Approximate values: calculated results with some random noise added.

For a vacancy of S next to interstitial H in zinc-blende ZnS (F-43m), the binding energy Eb for (V_S-Hᵢ)³⁺ from V_S²⁺ + Hᵢ⁺ (positive if bound) at the approximate DFT-r2SCAN level of theory is -0.13 eV.
This section concerns a defect pair of O-site N and Sn-site Sb in tetragonal rutile O₂Sn (remark: N_O–Sb_Sn(+6) may not be converged; the host may rearrange around N_O–Sb_Sn(+6); N_O(+5) can rearrange into a lower defect; N_O(+5) may not be converged; the host may rearrange around N_O(+5)), whose binding energy Eb for EF at the VBM (positive if bound) in approximate DFT-HSE06 is about -0.67 eV.
Going by approximate DFT-HSE06, the binding energy Eb for (Sr_Hf-Ti_Hf)⁺ from Sr_Hf⁺ + Ti_Hf⁰ (positive if bound) for Sr on Hf's site next to Ti on Hf's site in HfO2 (Pca21) (remark: the host may rearrange around Sr_Hf–Ti_Hf(+1); the host may rearrange around Sr_Hf(+1)) should be 1.22 eV.
Our approximate DFT-r2SCAN estimate of the binding energy Eb for (Al_Zr-C_O)⁵⁺ from Al_Zr⁻ + C_O⁶⁺ (positive if bound) for a defect pair of Zr-site Al and O-site C in monoclinic O₂Zr (P2₁/c) (remark: the host may rearrange around Al_Zr–C_O(+5); Al_Zr–C_O(+5) may not be converged; C_O(+6) may not be converged) is about 2.7 eV.
The binding energy Eb for (Mg_Hf-Mg_Hf)⁻ from Mg_Hf⁻ + Mg_Hf⁰ (positive if bound) obtained with approximate PBE0 for a defect pair of Hf-site Mg and Hf-site Mg in monoclinic HfO₂ (remark: the host may rearrange around Mg_Hf–Mg_Hf(-1)) is 1.1 eV.
The binding energy Eb for EF at the VBM (positive if bound) for a defect pair of Zn-site Mg and Zn-site Sn in zincite (OZn), according to approximate DFT-HSE06, is -0.2 eV.
Going by approximate PBE0, the binding energy Eb for (Be_Ga-N_O)⁺ from Be_Ga⁻ + N_O²⁺ (positive if bound) for Be on Ga's site next to N on O's site in beta-Ga2O3 (C2/m) (remark: Be_Ga–N_O(+1) is lower with its parts further apart) should be about 1.43 eV.
[approximate DFT-HSE06] The binding energy Eb for EF at midgap (positive if bound) for a defect pair of Mg-site Al and Mg-site B in B1 MgO (remark: Al_Mg–B_Mg can rearrange into a lower defect) is about -0.3 eV.
Entry for Ti on Hf's site next to Y on Zr's site in HfZrO4 (Pc, an ordered alloy): approximate DFT-r2SCAN binding energy Eb for (Ti_Hf-Y_Zr)²⁻ from Ti_Hf⁻ + Y_Zr⁻ (positive if bound) = about -0.34 eV.
